# Learned estimates of DFT results for possibly hypothetical materials

| Formula | Symmetry | Functional | Estimated band gap [eV] |
|---|---|---|---|
| NaCa2PS2 | P-1 | ML-DFT-HSE06 | 1.94 |
| Tl5SrTiVS8 | P21212, #18 | ML-DFT-HSE06 | 2.38 |